Surrogate-model predictions

4H-SiC (No. 186), F_C–Bi_C complex by surrogate HSE06 => binding energy (energy cost of separating the pair) for E_F = E_v + E_g/2 1.19 eV
monoclinic HfO2, Ni_Hf–Mo_Hf complex by ML-HSE06 (remark: shallow levels aren't counted) => charge-state transition level (3-/4-) referenced to the VBM 5.26 eV
alpha-Al2O3, F_i–B_Al complex by ML-HSE06 => binding energy (energy cost of separating the pair) for B_Al (q = -2) + F_i (q = -1) → (B_Al–F_i) (q = -3) 0.06 eV